These calculated values have been blurred a little, so none is exact.

The value we adopt for the approximate HSE06 hybrid DFT binding energy E_b ((O_{F}-V_{F})^-2 formed from O_{F}^-1 + V_{F}^-1, positive = bound) of O replacing F adjacent to the F vacancy in cubic calcium fluoride (Fm-3m) is -0.4 eV.
The short answer is that the approximate HSE06 + SOC ΔSBH for electrons for B for Ge in plane 1 (site 3, with 1 Ti, 2 Ge and 1 Si as neighbours) at a contact of amorphous Ti0.33(Si,Ge)0.67 on Si0.5Ge0.5, sample 2 is about -0.06 eV.
Evaluating the binding energy E_b (neutral defects, positive = bound) for Ga replacing Sn adjacent to In replacing Sn in rutile stannic oxide (P4_2/mnm) (remark: the host may rearrange around Ga_Sn–In_Sn(0)) with approximate HSE06 hybrid DFT gives 0.77 eV.
According to approximate HSE06 + SOC, the ΔE_v (GaAs relative to In0.125Al0.875As0.875P0.125) for the interface of GaAs with In0.125Al0.875As0.875P0.125, coherently strained to (001)-oriented GaAs equals 0.56 eV.
Approximate r2SCAN meta-GGA puts the E_mig for 3D diffusion for vacancy-mediated Zr diffusion on the Al sublattice in aluminum arsenide (charge state -2) at about 2.17 eV.
Based on approximate r2SCAN+rVV10 with HSE06 band edges, the hole Schottky barrier for a ScAs(100)/CaP(10-10) stack (remark: this method failed a lab check: a barrier's change between two metals on one substrate) is estimated at about 0.07 eV.
The entry for vacancy-mediated Ta diffusion on the Ag sublattice in elemental silver (remark: The lowest form has the vacancy as far from the guest as the definition allows, so they may repel, and be kept together only by the definition) records the approximate r2SCAN meta-GGA max. E_TS over solute jumps as 0.8 eV.
For Ge replacing Ga adjacent to the N self-interstitial in gallium(III) nitride, we find the approximate HSE06 hybrid DFT binding energy E_b (neutral defects, positive = bound) to be 1.8 eV.
